A fitted model's guesses for possibly hypothetical materials:

* rubidium gadolinium phosphide (Rb$_{3}$GdP$_{2}$) (No. 164): ML-DFT (r2SCAN) bulk modulus 22.3 GPa